Surrogate-model predictions

Ir(111) on BaSO4(100) (baryte structure) was studied in ML-estimated r²SCAN+rVV10 (remark: this method failed a lab check: a work of adhesion's change between two substrates), where its work of separation W_sep equals 0.6 J m-2.